Machine-learning estimates, not calculations

- monoclinic zirconium oxide [#14], complex formed by an interstitial Cl atom and a substitutional P impurity at the O site: ML-estimated hybrid DFT (HSE06) (remark: shallow levels aren't counted) (+4/+2) defect level above the top of the valence band 2.34 eV
- 4H-silicon carbide [#186], complex formed by an interstitial H atom and a substitutional Cl impurity at the Si site: estimated hybrid DFT (HSE06) E_bind (neutral pair from neutral constituents, positive means attraction) 2.78 eV
- monoclinic HfO2 [P21/c], P on Hf's site next to interstitial H: ML-hybrid DFT (HSE06) E_bind (P(Hf)⁺¹ + H(i)⁺¹ -> (P(Hf)–H(i))⁺², positive means attraction) 0.51 eV
- wurtzite GaN [P63mc], B on Ga's site next to Nb on Ga's site: estimated hybrid DFT (HSE06) E_bind (Fermi energy at the conduction band edge, positive means attraction) 0.3 eV
- corundum (aluminium oxide), complex formed by an interstitial Mn atom and a substitutional Zn impurity at the Al site: estimated hybrid DFT (HSE06) E_bind (Zn(Al)⁻¹ + Mn(i)⁻¹ -> (Zn(Al)–Mn(i))⁻², positive means attraction) 0.02 eV